# Learned estimates of DFT results for known or invented materials

Task: estimate the ML-r2SCAN+rVV10 result for strontium tin oxide (Sr4Sn3O10) in P21, no. 4.
Answer: modulus of elasticity in shear 67 GPa

Task: estimate the ML-r2SCAN result for LaPdBe in P-62m.
Answer: modulus of elasticity in shear 22.0 GPa